cubic antiperovskite Sr3AsN | ML-r²SCAN+rVV10 and r²SCAN | strongest infrared line 287 cm-1